Task: estimate the ML-HSE06 result for the (101̄2) surface plane of YCrCu₂O₄ [#194] (from the bulk band edges).
Answer: ionization potential 5.16 eV

Q: What does ML-r2SCAN+rVV10 give for the (100) surface of K2TlMnBr6 [P-1] (from the bulk band edges)?
A: The ionization potential is 5.94 eV.

Q: What does ML-r2SCAN give for the (100) surface plane of Sr₉Ti₇O₂₃ [#34] (from the bulk band edges)?
A: The ionization potential is 5.30 eV.

Q: What does ML-r2SCAN+U give for the (101̄0) surface plane of NiSb₃O₆ [#157] (from the bulk band edges)?
A: The ionization potential is 5.57 eV.

Task: estimate the ML-HSE06 result for the (10-1) surface of KNaB12H12 [P1] (from the bulk band edges).
Answer: ionization potential 7.83 eV

Q: What does ML-r2SCAN give for the (10-14) surface of CuNbN2 [P63/mmc] (from the bulk band edges)?
A: The ionization potential is 4.68 eV.

Q: What does ML-HSE06 give for the (110) surface plane of Sr₃ZrSe₅ [#140] (from the bulk band edges)?
A: The ionization potential is 4.87 eV.

Task: estimate the ML-r2SCAN+rVV10 result for the (0001) surface plane of Ta₂Cr₂O₁₁ [#166] (from the bulk band edges).
Answer: ionization potential 8.94 eV

Q: What does ML-HSE06 give for the (001) surface plane of Ba₃Al₂P₄ [#15] (from the bulk band edges)?
A: The ionization potential is 3.86 eV.

Task: estimate the ML-HSE06 result for the (100) surface of C10H15CaIrO9P2 [P-1] (from the bulk band edges).
Answer: ionization potential 6.35 eV

Task: estimate the ML-HSE06 result for the (114̄) surface plane of Sc₂Si₂O₇ (scandium disilicate) [#11] (from the bulk band edges).
Answer: ionization potential 8.88 eV

Q: What does ML-r2SCAN give for the (112) surface plane of FrNaMo₃O₁₀ [#2] (from the bulk band edges)?
A: The ionization potential is 7.67 eV.

Task: estimate the ML-HSE06 result for the (111̄) surface plane of C₁₄H₈PtAs₅ [#15] (from the bulk band edges).
Answer: ionization potential 5.43 eV

Task: estimate the ML-r2SCAN result for the (102) surface plane of CaZnSbF [#129] (from the bulk band edges).
Answer: ionization potential 3.69 eV

Q: What does ML-HSE06 give for the (31-1) surface of GeCa5O6 [C2/m] (from the bulk band edges)?
A: The ionization potential is 4.20 eV.

Q: What does ML-r2SCAN+rVV10 give for the (100) surface plane of AgBa₂GaS₄ [#11] (from the bulk band edges)?
A: The ionization potential is 5.03 eV.